These calculated values have been blurred a little, so none is exact

approximate HSE06 run on β-SiC, V_C defect as a nearest neighbour of an empty C lattice site finished: defect-pair binding energy for v_C(+1) + v_C(+1) → v_C–v_C(+2) = 0.81 eV
approximate HSE06 run on monoclinic HfO2 in P21/c, nearest-neighbor pair of N substituting for O and La substituting for Hf finished: binding energy (positive if they attract) (La_Hf(-1) + N_O(-1) → La_Hf–N_O(-2)) = -0.66 eV
approximate HSE06 run on alpha-Al2O3 in R-3c, Si occupying one Al site with substitutional C on the O site as its nearest neighbour finished: association energy for C_O(+2) + Si_Al(+1) → C_O–Si_Al(+3) = -0.07 eV